ML-r2SCAN meta-GGA gives a (010)-oriented surface of monoclinic NbTaO$_{5}$ (Cc) an ionization potential of 7.63 eV.

ML-r²SCAN+rVV10 predicts that a (100)-oriented surface of monoclinic ScBiCl$_{6}$ (C2) (from the bulk band edges) has an ionization potential of 7.94 eV.

ML-HSE06 hybrid DFT gives the (10-10) surface of Mg4BAsSe4 (P63mc) (from the bulk band edges) an ionization potential of 5.42 eV.

ML-r²SCAN+rVV10 gives tetragonal Mg$_{4}$CsSb$_{2}$P (P4/mmm) (temperature: 300) a r2SCAN-BTE orientationally averaged lattice thermal conductivity at 300 K in the isotopically pure limit of 2.53 W/mK.

ML-r2SCAN meta-GGA predicts that the TiH$_{2}$/GaSb(110) interface has an areal energy density of the interface of 1.11 J/m².

ML-HSE06 hybrid DFT gives a nitrogen dopant on an oxygen site (N$_{\mathrm{O}}$) in orthorhombic Zn$_{2}$MgO$_{3}$ (Imm2) (remark: further charges may be stable) a transition level ε(+/0) measured from the VBM of 0.50 eV.

ML-r²SCAN+rVV10 gives a (010)-oriented surface of orthorhombic WNa$_{4}$Se$_{4}$S (Pna2$_{1}$) a surface energy of 0.29 J/m².

ML-r2SCAN meta-GGA predicts that a (0001)-oriented surface of rhombohedral Bi$_{2}$ThGd (R$\bar{3}$m) has a surface energy of 1.10 J/m².

ML-r²SCAN+rVV10 predicts that cubic RbMgK$_{2}$Br$_{6}$ (Fm$\bar{3}$m) has a G of 7.2 GPa.

ML-r2SCAN meta-GGA gives amorphous iron-yttrium-tantalum (71 at.% Fe, 19 at.% Y and 10 at.% Ta) (remark: a learned potential made the glass; the modulus is about 15% above a fully relaxed glass's) a Young modulus of 91 GPa.

ML-r²SCAN+rVV10 with HSE06 band edges predicts that I4/mcm W2B(001) on F-43m GaN(110) (remark: this method failed a lab check) has a Φ$_{Bn}$ of 0.58 eV.

ML-r2SCAN meta-GGA predicts that tetragonal W$_{2}$Ru$_{2}$Co$_{2}$V$_{3}$ (P4/nbm) has a formation energy per atom of -0.10 eV per atom.

ML-r2SCAN meta-GGA predicts that Ca2SiO4 (P21/c) has a predicted E$_{g}$ of 5.63 eV.

ML-HSE06 on a learned potential's paths gives gallium vacancy (V$_{\mathrm{Ga}}$) diffusion in tetragonal Cu$_{2}$Ga (P4$_{3}$2$_{1}$2) (ion charge: 2, path: the easiest) a migration energy of 0.53 eV.

ML-RPBE gives a (001)-oriented surface of orthorhombic Ru$_{2}$TaHf (Amm2) a RPBE E$_{ad}$(OH) of -1.41 eV.

ML-HSE06 hybrid DFT gives a (0001)-oriented surface of trigonal Zn$_{2}$OS (P3) (from the bulk band edges) an ionization potential of 6.89 eV.

ML-r²SCAN+rVV10 with HSE06 band edges gives Pt(111)/MoO$_{3}$(100) (molybdite type) a Φ$_{Bn}$ of 0.38 eV.

ML-r2SCAN meta-GGA predicts that the V$_{3}$Si/4H-SiC(000$\bar{1}$) interface has an areal energy density of the interface of 1.97 J/m².

ML-r2SCAN meta-GGA predicts that triclinic AlYbKFr$_{2}$F$_{9}$ (P$\bar{1}$) has a predicted E$_{g}$ of 1.22 eV.

ML-r²SCAN+rVV10 gives amorphous Zn-Sn-Ga-O (cation ratio Zn:Sn:Ga = 58:24:18) (remark: a learned potential made the glass) a formation energy E$_{f}$ of -1.70 eV per atom.

ML-r²SCAN+rVV10 with HSE06 band edges predicts that Nb(110) on Ca-ended CaZrO3(010) (orthorhombic perovskite structure) has a Φ$_{Bn}$ of 1.01 eV.

ML-r²SCAN+rVV10 with HSE06 band edges predicts that the PbTe(100) (Fm$\bar{3}$m)/BaO$_{2}$(001) (I4/mmm) interface has a VBM of PbTe relative to BaO$_{2}$ of 1.28 eV.

ML-r²SCAN+rVV10 gives C13H10BF2Zr3 (Cc) a hole effective mass m$_{p}$* of 6.9 m_e.

ML-r²SCAN+rVV10 gives the neutral sulfur vacancy (V$_{\mathrm{S}}$) in cubic ordered Hg$_{0.75}$Zn$_{0.25}$S (P$\bar{4}$3m) (S-rich) a defect formation energy of 1.52 eV.

ML-HSE06+SOC predicts that CdS0.3125Se0.6875/Zn0.6875Mg0.3125Te on GaSb(001) (remark: this method failed a lab check) has a VBM of CdS$_{0.3125}$Se$_{0.6875}$ relative to Zn$_{0.6875}$Mg$_{0.3125}$Te of -0.71 eV.

ML-HSE06 hybrid DFT predicts that monoclinic Sn$_{2}$InBaSe$_{6}$ (C2/c) has a predicted E$_{g}$ of 0.00 eV.

ML-r²SCAN+rVV10 gives TiN(001)/Nb$_{2}$O$_{5}$(100) (B-type pentoxide type) (remark: this method failed a lab check) a work of separation (WoS) of 1.39 J/m².

ML-r2SCAN meta-GGA predicts that NdYMn2Ge4 (I4/mmm) has a formation energy per atom of -0.61 eV per atom.

ML-r2SCAN meta-GGA predicts that the neutral zinc vacancy (V$_{\mathrm{Zn}}$) in orthorhombic ZnPt$_{2}$Sr$_{2}$ (Immm) (Zn-rich) has a defect formation energy of 1.27 eV.

ML-r²SCAN with HSE06's shift predicts that amorphous B/Zr-doped SiO$_{2}$ (19 cation % B and 5 cation % Zr) (remark: a learned potential made the glass; this method failed a lab check) has a predicted E$_{g}$ (Tauc) of 6.56 eV.

ML-r²SCAN+rVV10 gives amorphous Zn-Al-Sn-Mg-O (cation ratio Zn:Al:Sn:Mg = 31:26:25:18) (remark: a learned potential made the glass) a Young modulus of 123 GPa.

ML-r²SCAN with HSE06 band edges gives the Mo$_{2}$S$_{3}$/GaAs(001) interface (remark: this method failed a lab check) a Φ$_{Bn}$ of 0.81 eV.